Surrogate-model predictions for known or invented materials.

Calculations on orthorhombic Ag₂MnSiS₄ in Pmn2₁ with ML-HSE06 yield a predicted bandgap energy of 2.85 eV. With ML-HSE06, we obtain for rhombohedral BiSc₃(BO₃)₄ in R32 a predicted bandgap energy of 5.28 eV. With ML-DD-RSH-CAM with spin-orbit coupling, we obtain for tetragonal B₄AsP₃ in I-42m a predicted bandgap energy of 1.76 eV. With ML-HSE06, we obtain for monoclinic Zr₂V₃Fe₂Co₄Te₄P₂ in Pm a predicted bandgap energy of 0.00 eV. Calculations on tetragonal K₄IrCuSn₉ in P4/nmm with ML-GW (G₀W₀@r2SCAN) yield a predicted bandgap energy of 1.06 eV. Calculations on InGa7Hg8Se16 in P2/m with ML-HSE06 yield a predicted bandgap energy of 1.10 eV. With ML-HSE06, we obtain for monoclinic Cs₄DySc₃Hg₄Te₁₂ in C2/m (remark: 4f levels left out) a predicted bandgap energy of 1.53 eV. With ML-HSE06, we obtain for orthorhombic NaAg₇Ir₄O₂₄ in Amm2 a predicted bandgap energy of 0.00 eV. Calculations on rhombohedral Nd₆MoO₁₂ in R-3 with ML-GW (G₀W₀@r2SCAN) (remark: 4f levels left out) yield a predicted bandgap energy of 4.05 eV. With ML-HSE06, we obtain for tetragonal Zn₃GaAl₁₂ in P4/mmm a predicted bandgap energy of 0.00 eV. With ML-HSE06, we obtain for hexagonal GeNb₄S₈ in P6₃/mmc a predicted bandgap energy of 0.00 eV. Calculations on monoclinic ordered Mg₀.₅Cd₀.₅SiSe₃ in P2₁ with ML-HSE06 yield a predicted bandgap energy of 3.02 eV. With ML-HSE06, we obtain for KNaGa2Br8 in R-3 a predicted bandgap energy of 4.84 eV. Calculations on trigonal W₃Te₂Se₄ in P3m1 with ML-HSE06 yield a predicted bandgap energy of 0.91 eV. Calculations on triclinic AlB₁₂H₁₂ in P-1 with ML-G0W0 with spin-orbit coupling yield a predicted bandgap energy of 3.80 eV. Calculations on V3Cr2Ge5Ir in P-3m1 with ML-HSE06 yield a predicted bandgap energy of 0.00 eV.